Machine-learning estimates, not calculations

Q: What does estimated r2SCAN+rVV10 give for hexagonal ZrB2(0001) deposited on rhombohedral YOF(0001) (remark: this method failed a lab check: work of separation)?
A: The separation work is 0.82 J m⁻².

Q: What does estimated r2SCAN+rVV10 give for marcasite-type NiSb2(110) deposited on cubic NiMnSb(110)?
A: The separation work is 2 J m⁻².

Task: estimate the estimated r2SCAN+rVV10 result for CsCl-type TmTl(110) deposited on cubic BeS(110) (remark: this method failed a lab check: work of separation).
Answer: separation work 0.94 J m⁻²

Q: What does estimated r2SCAN+rVV10 give for hexagonal FeSn(10-10) deposited on bcc Na(100)?
A: The separation work is 1.21 J m⁻².